| Crystal | Functional | Remark | Young's modulus [GPa] |
|---|---|---|---|
| a-W–Mo–B–N (52 at.% W, 12 at.% Mo, 26 at.% B and 10 at.% N) | ML-DFT (r2SCAN) | a learned potential made the glass; the modulus is about 15% above a fully relaxed glass's | 272 |
| amorphous Hf49Ti29Se22 oxide | ML-r2SCAN+rVV10 | a learned potential made the glass | 105 |
| Ni–Sr amorphous alloy (74 at.% Ni and 26 at.% Sr, mass density 2.712 g cm⁻³) | ML-r2SCAN+rVV10 | a learned potential made the glass | 79 |
| amorphous Hf38Zr32Al20Si10 oxynitride with 30% N | ML-r2SCAN+rVV10 | a learned potential made the glass | 151 |
| a-Fe–Si–B–P (50 at.% Fe, 18 at.% Si, 18 at.% B and 14 at.% P) | ML-DFT (r2SCAN) | a learned potential made the glass; the modulus is about 15% above a fully relaxed glass's | 175 |
| amorphous La78Zn22 oxide | ML-r2SCAN+rVV10 | a learned potential made the glass | 77 |
| a-C:H (55 at.% H, mass density 2.236 g cm⁻³) | ML-r2SCAN+rVV10 | a learned potential made the glass | 273 |
| a-Sb–Te–Se (14 at.% Sb, 56 at.% Te and 30 at.% Se) | ML-r2SCAN+rVV10 | a learned potential made the glass | 19 |
| amorphous zinc gallium aluminum oxide (Ga/(Zn+Ga+Al) = 0.35, Al/(Zn+Ga+Al) = 0.29) | ML-r2SCAN+rVV10 | a learned potential made the glass | 107 |
| amorphous In49Hf27La24 oxide | ML-r2SCAN+rVV10 | a learned potential made the glass | 104 |
| a-As–Sb–Se–S (17 at.% As, 7 at.% Sb, 14 at.% Se and 62 at.% S) | ML-r2SCAN+rVV10 | a learned potential made the glass | 13 |
| amorphous barium bismuth boron hafnium oxide (Bi/(Ba+Bi+B+Hf) = 0.35, B/(Ba+Bi+B+Hf) = 0.07, Hf/(Ba+Bi+B+Hf) = 0.05) | ML-r2SCAN+rVV10 | a learned potential made the glass | 35 |
| amorphous Zr7S58Te35 | ML-r2SCAN+rVV10 | a learned potential made the glass | 18 |
| amorphous hafnium silicon oxide (Hf0.57Si0.43O2) | ML-r2SCAN+rVV10 | a learned potential made the glass | 101 |
| amorphous Ag87In13 oxide | ML-r2SCAN+rVV10 | a learned potential made the glass | 60 |
| amorphous Zr38Se33Te29 | ML-r2SCAN+rVV10 | a learned potential made the glass | 43 |